Task: estimate the ML-r2SCAN with HSE06 band edges result for AlGaN2(0001) covered by YRh2 (remark: this method failed a lab check).
Answer: electron barrier 1.7 eV

Task: estimate the ML-r2SCAN with HSE06 band edges result for CaBi2 on AlGaN2(0001) (remark: this method failed a lab check).
Answer: electron barrier 1.5 eV

Q: What does ML-r2SCAN with HSE06 band edges give for InAlAs2(001) covered by RhGa (remark: this method failed a lab check)?
A: The electron barrier is 0.6 eV.

Task: estimate the ML-r2SCAN with HSE06 band edges result for SiGe(100) covered by La4Rh3 (remark: this method failed a lab check).
Answer: electron barrier 0.4 eV

Q: What does ML-r2SCAN with HSE06 band edges give for AlGaAs2(110) covered by Rh2P (remark: this method failed a lab check)?
A: The electron barrier is 0.8 eV.

Task: estimate the ML-r2SCAN with HSE06 band edges result for β-Ga2O3(-201) covered by Au5Sn (remark: this method failed a lab check).
Answer: electron barrier 0.8 eV

Task: estimate the ML-r2SCAN with HSE06 band edges result for O-terminated diamond(100) covered by IrTe2 (remark: this method failed a lab check).
Answer: electron barrier 2.6 eV

Q: What does ML-r2SCAN with HSE06 band edges give for 3C-SiC(100) covered by VMo2 (remark: this method failed a lab check)?
A: The electron barrier is 0.5 eV.

Task: estimate the ML-r2SCAN with HSE06 band edges result for GaN(0001) covered by TaGe2 (remark: this method failed a lab check).
Answer: electron barrier 1.2 eV

Q: What does ML-r2SCAN with HSE06 band edges give for AuZn on Si(111), with segregated C (remark: this method failed a lab check)?
A: The electron barrier is 0.7 eV.

Task: estimate the ML-r2SCAN with HSE06 band edges result for 4H-SiC(0001) covered by RuO2 (remark: this method failed a lab check).
Answer: electron barrier 1.8 eV

Task: estimate the ML-r2SCAN with HSE06 band edges result for β-Ga2O3(-201) covered by IrO2 (remark: this method failed a lab check).
Answer: electron barrier 1.7 eV

Task: estimate the ML-r2SCAN with HSE06 band edges result for LaRh3 on c-BN(110) (remark: this method failed a lab check).
Answer: electron barrier 2.3 eV

Task: estimate the ML-r2SCAN with HSE06 band edges result for AlGaN2(10-10) covered by ZrRh3 (remark: this method failed a lab check).
Answer: electron barrier 2.1 eV

Q: What does ML-r2SCAN with HSE06 band edges give for AlN(0001) covered by ZrNi2Ga (remark: this method failed a lab check)?
A: The electron barrier is 2.5 eV.

Q: What does ML-r2SCAN with HSE06 band edges give for GaAs(100) covered by YC2 (remark: this method failed a lab check)?
A: The electron barrier is 0.4 eV.

Q: What does ML-r2SCAN with HSE06 band edges give for GaN(10-10) covered by Nb3Ga (remark: this method failed a lab check)?
A: The electron barrier is 0.9 eV.

Q: What does ML-r2SCAN with HSE06 band edges give for In2AsP(001) covered by Pd5B2 (remark: this method failed a lab check)?
A: The electron barrier is 0.0 eV.

Task: estimate the ML-r2SCAN with HSE06 band edges result for InAs(100) covered by ZrRh3 (remark: this method failed a lab check).
Answer: electron barrier -0.3 eV

Q: What does ML-r2SCAN with HSE06 band edges give for InAlAs2(110) covered by Mg2Y (remark: this method failed a lab check)?
A: The electron barrier is 0.3 eV.

Task: estimate the ML-r2SCAN with HSE06 band edges result for CdSe(0001) covered by V3B2 (remark: this method failed a lab check).
Answer: electron barrier -0.5 eV

Q: What does ML-r2SCAN with HSE06 band edges give for ReO3 on diamond(001) (remark: this method failed a lab check)?
A: The electron barrier is 3.8 eV.

Q: What does ML-r2SCAN with HSE06 band edges give for MgCu2 on ZnO(0001) (remark: this method failed a lab check)?
A: The electron barrier is -0.4 eV.

Task: estimate the ML-r2SCAN with HSE06 band edges result for Zr3Au on InP(001) (remark: this method failed a lab check).
Answer: electron barrier 0.2 eV

Task: estimate the ML-r2SCAN with HSE06 band edges result for ScSn2 on AlN(10-10) (remark: this method failed a lab check).
Answer: electron barrier 2.2 eV

Q: What does ML-r2SCAN with HSE06 band edges give for diamond(100) covered by Mo3Si (remark: this method failed a lab check)?
A: The electron barrier is 4.2 eV.

Task: estimate the ML-r2SCAN with HSE06 band edges result for Ni5Ga3 on Si(111) (remark: this method failed a lab check).
Answer: electron barrier 0.5 eV

Task: estimate the ML-r2SCAN with HSE06 band edges result for LaC2 on Si(001) (remark: this method failed a lab check).
Answer: electron barrier 0.2 eV

Q: What does ML-r2SCAN with HSE06 band edges give for ZnO(000-1) covered by YGa (remark: this method failed a lab check)?
A: The electron barrier is -0.2 eV.

Task: estimate the ML-r2SCAN with HSE06 band edges result for GaN(10-10) covered by HfSn (remark: this method failed a lab check).
Answer: electron barrier 0.5 eV

Task: estimate the ML-r2SCAN with HSE06 band edges result for AlN(10-10) covered by ZrGa (remark: this method failed a lab check).
Answer: electron barrier 2.5 eV

Task: estimate the ML-r2SCAN with HSE06 band edges result for AlN(0001) covered by FeGe (remark: this method failed a lab check).
Answer: electron barrier 2.2 eV